Surrogate-model predictions

β-Si3N4, I_N substitutional defect adjacent to C on the N sublattice; ML-HSE06 (remark: shallow levels aren't counted); location of ε(+2/+1) above the valence band edge 0.84 eV
zinc-blende GaAs, single Zn atom replacing Ga in the first coordination shell of a single F interstitial; surrogate HSE06; binding energy (positive if they attract) (Zn_Ga(-1) + F_i(+1) → Zn_Ga–F_i(0)) 0.43 eV
GaP, interstitial Sb atom [+2], zinc-blende; ML-HSE06; migration barrier 1.23 eV
crystalline InGaZnO4, with Ga and Zn ordered in rows, Zn-on-Ga substitution and Sc substituting for In side by side; ML-estimated HSE06; stabilization energy of the pair in Sc_In(0) + Zn_Ga(+1) → Sc_In–Zn_Ga(+1) 0.11 eV
litharge-type SnO, K-on-Sn substitution as a nearest neighbour of substitutional S on the O site; surrogate HSE06 (remark: shallow levels aren't counted); thermodynamic 0/-1 level above the valence band 0.34 eV
alpha-quartz SiO2 (space group P3221), 1NN complex of P occupying one O site with C on the Si sublattice; surrogate HSE06; energy lowering upon pairing, C_Si(+1) + P_O(+1) → C_Si–P_O(+2) 3.55 eV
baddeleyite-type HfO2, Cd occupying one Hf site in the first coordination shell of Sn on the Hf sublattice; ML-estimated HSE06 (remark: shallow levels aren't counted); location of ε(0/-2) above the valence band edge 1.17 eV
diamond cubic Si, Mg on Si's site next to N on Si's site; ML-HSE06; stabilization energy of the pair in Mg_Si(-1) + N_Si(+1) → Mg_Si–N_Si(0) 2.34 eV
InP, I_P–V_P complex, q = -1, zinc-blende; ML-predicted r2SCAN; migration barrier 2.47 eV
quartz-type GeO2, single Ti atom replacing Ge and interstitial Li on neighbouring sites; ML-estimated HSE06 (remark: shallow levels aren't counted); transition level below conduction band (+1/-1) 0.65 eV
hafnon, HfSiO4, nearest-neighbor pair of tin substituting for hafnium and arsenic in place of one silicon atom; ML-HSE06; binding energy evaluated at the conduction band's bottom -1.48 eV
zinc-blende BAs, -1 state of Si interstitial; ML-estimated HSE06; hopping barrier for long-range diffusion 1.36 eV
monoclinic ZrO2 (space group P2_1/c, #14), interstitial vanadium diffusion, singly positive; ML-DFT (r2SCAN); migration barrier 2.65 eV
Ga2O3 (space group C2/m), interstitial Pd diffusion, β-phase, charge +2; estimated HSE06; hopping barrier for long-range diffusion 0.84 eV
Hf0.5Zr0.5O2 in hafnia's polar orthorhombic form, with Hf and Zr in alternate (001) planes, Sr_Hf substitutional defect as a nearest neighbour of S at a site normally held by O; estimated HSE06; pair binding energy at total charge -3 0.21 eV
rutile TiO2, complex of aluminum substituting for titanium and an extra, interstitial nickel atom; ML-estimated HSE06 (remark: shallow levels aren't counted); +2/+1 charge-state transition energy above the VBM 0.33 eV
fluorite-type NiSi2, interstitial H atom; surrogate r2SCAN; migration energy 0.6 eV
wurtzite ZnO, O vacancy beside a P_O substitution; ML-predicted HSE06; binding energy for all-neutral constituents 0.71 eV
wurtzite GaN (space group P63mc), first-neighbour pair formed by the Cu_i defect and substitutional Be on the Ga site; ML-estimated HSE06; energy gain upon Be_Ga(-1) + Cu_i(+2) → Be_Ga–Cu_i(+1) 2.07 eV
wurtzite AlN (space group P63mc), single K interstitial as a nearest neighbour of Hf occupying one Al site; ML-HSE06; binding energy (positive if they attract) (Hf_Al(0) + K_i(-1) → Hf_Al–K_i(-1)) 1.51 eV
wurtzite BeO (space group P63mc), first-neighbour pair formed by B at a site normally held by Be and a single P atom replacing O; estimated HSE06; charge-neutral pair binding energy 7 eV
tetragonal SrTiO3, Al_Ti-Hf_Sr complex; estimated HSE06; energy gain upon Al_Ti(-1) + Hf_Sr(+1) → Al_Ti–Hf_Sr(0) 0.03 eV
rhombohedral perovskite LaAlO3, first-neighbour pair formed by one Si atom in place of a host La atom and one Co atom in an interstitial position; ML-HSE06 (remark: shallow levels aren't counted); +1/0 charge-state transition energy above the VBM 4.23 eV
Al2O3 (space group R-3c), interstitially diffusing C in charge state +2, corundum; ML-predicted r2SCAN; migration enthalpy 2.56 eV